amorphous Si80B20 oxynitride with 48% N by ML-r2SCAN with HSE06's shift (remark: a learned potential made the glass; this method failed a lab check) => predicted Tauc optical gap 5.09 eV
Na4SrNiO6 (sodium strontium nickel oxide) (space group C2, monoclinic) by ML-r2SCAN+U => CBM effective mass 7.6 m_e